Machine-learning estimates, not calculations

Task: estimate the ML-estimated HSE06 result for the nearest-neighbour configuration of an extra O atom between lattice sites and one Ca atom in place of a host Al atom in α-Al2O3 (remark: shallow levels aren't counted).
Answer: transition level for +1/0 relative to the VBM 0.91 eV

Q: What does ML-estimated HSE06 give for an empty Al lattice site as a nearest neighbour of a single N interstitial in cubic AlAs?
A: The binding energy (attraction positive) for v_Al(0) + N_i(0) → v_Al–N_i(0) is 1.73 eV.